ML-r2SCAN+rVV10 gives GaInSiSeS2 in P2_13 (remark: without LO-TO splitting) a top zone-centre optical mode of 501 1/cm.
ML-r2SCAN+rVV10 gives the (102) face of BiKOS in P4/nmm an ionization potential (IP) of 4.08 eV.
ML-HSE06 with spin–orbit coupling predicts that ZnS/Zn0.5625Mg0.4375S on Ge(110) (remark: this method failed a lab check) has a conduction-band offset (Zn0.5625Mg0.4375S minus ZnS) of 0.26 eV.
ML-r2SCAN+rVV10 with HSE06 band edges predicts that ML BiOCl in contact with ZrTe2 (remark: this method failed a lab check) has a ΦBn of 0.32 eV.